Estimated by a model fitted to DFT

We ran ML-predicted r2SCAN on W(i) in charge state +1 in zinc-blende GaP and found that its activation energy for migration is 1.26 eV.
We ran estimated DFT-HSE06 on interstitial vanadium diffusion in cubic silicon (Si) (Fd-3m) (diamond-cubic, q = +1) and found that its migration barrier is 1.4 eV.
We ran ML-r2SCAN on Au on interstitial sites carrying total charge +2 in Ga2O3 (β-phase) and found that its migration barrier is 0.65 eV.
When diffusing Ge interstitials [+4] in ZrO2 (tetragonal) is calculated with ML-estimated HSE06, the migration energy is 2.48 eV.
We ran estimated r2SCAN on interstitial cobalt diffusion in TiO2 (I41/amd) (anatase, charge +2) and found that its migration barrier is 0.79 eV.
When Ga on the O site paired with a O vacancy [-1] in La2O3 (hexagonal) is calculated with ML-HSE06, the migration barrier is 2.71 eV.
When the Ba_C-V_C pair, q = -4 in SiC (F-43m) (3C) is calculated with ML-predicted r2SCAN, the rate-limiting migration barrier is 4.97 eV.
When the +3 state of F substituting O and migrating via a O vacancy in tetragonal SrTiO3 is calculated with ML-estimated r2SCAN, the long-range migration barrier is 0.71 eV.
When Cu interstitial with charge 0 in SiO2 (P3221) (α-quartz) is calculated with ML-estimated r2SCAN, the rate-limiting migration barrier is 0.14 eV.
We ran ML-HSE06 on interstitial Si diffusion in ZnTe (F-43m) (zinc-blende, charge 0) and found that its migration energy is 0.52 eV.
When Ru_Ge–V_Ge pair in charge state +2 in Ge (diamond-cubic) is calculated with ML-estimated r2SCAN, the migration enthalpy is 1.67 eV.
When the S_O–V_O complex carrying total charge +1 in HfSiO4 (zircon-type) is calculated with estimated r2SCAN, the migration barrier is 3.29 eV.
We ran estimated HSE06 on interstitially diffusing Ca with charge +2 in YF3 (orthorhombic) and found that its migration barrier is 1.55 eV.
When mobile interstitial Te carrying total charge -2 in Y2O3 (Ia-3) (bixbyite) is calculated with surrogate HSE06, the activation energy for migration is 1.51 eV.
When Na interstitial, q = +1 in MgO (rock-salt) is calculated with ML-estimated HSE06, the migration barrier is 1.05 eV.
When W migration by the interstitial mechanism in HfO2 (P21/c) (monoclinic, charge +6) is calculated with ML-predicted HSE06, the activation energy for migration is 2.44 eV.
We ran ML-predicted r2SCAN on Ga(Ti) diffusing via V(Ti) in TiC (Fm-3m) (rock-salt) and found that its hopping barrier for long-range diffusion is 4.98 eV.
We ran surrogate HSE06 on Si_int carrying total charge +2 in α-Al2O3 and found that its migration barrier is 2.68 eV.
When C_int^+2 in zinc-blende CdTe is calculated with estimated r2SCAN, the migration barrier is 0.79 eV.
We ran ML-predicted r2SCAN on substitutional Hf on the Zn sublattice diffusing with a Zn vacancy in charge state 0 in zinc-blende ZnSe and found that its migration energy is 1.6 eV.
We ran ML-r2SCAN on Pt_i, q = 0 in zinc-blende InP and found that its activation energy for migration is 0.7 eV.
We ran surrogate r2SCAN on interstitial Ge atoms in the +2 charge state in bulk 2H-WS2 and found that its migration barrier is 1.38 eV.
We ran ML-estimated r2SCAN on Zr(B) diffusing via V(B) in the 0 charge state in zinc-blende BAs and found that its diffusion barrier is 3.88 eV.
We ran estimated HSE06 on interstitial S in charge state 0 in YOF (R-3m) (rhombohedral) and found that its long-range migration barrier is 1.08 eV.
When F_int in orthorhombic NiSi is calculated with estimated r2SCAN, the hopping barrier for long-range diffusion is 0.56 eV.
We ran ML-estimated r2SCAN on migration of interstitial sulfur in HfZrO4 (Pc) (ordered ferroelectric, charge 0) and found that its migration barrier is 0.87 eV.
When Ge on interstitial sites in the -2 charge state in β-Si3N4 is calculated with ML-estimated HSE06, the diffusion barrier is 0.3 eV.
We ran ML-r2SCAN on vacancy-assisted Ge on N sites (with V_N) in TaN (P-6m2) (WC-type) and found that its energy barrier for diffusion (excluding formation) is 5.17 eV.
We ran surrogate r2SCAN on Au migration by the interstitial mechanism in SiGe (F-43m) (ordered zinc-blende, charge 0) and found that its energy barrier for diffusion (excluding formation) is 0.47 eV.
When the +4 state of Nb(i) in ZnS (F-43m) (zinc-blende) is calculated with ML-r2SCAN, the migration barrier is 1.65 eV.
We ran ML-estimated r2SCAN on Pd_Pt bound to a nearest-neighbour Pt vacancy in fcc Pt and found that its migration energy is 1.5 eV.
We ran ML-r2SCAN on O on C moving with a neighbouring V_C in the 0 charge state in C (diamond-cubic) and found that its rate-limiting migration barrier is 6.27 eV.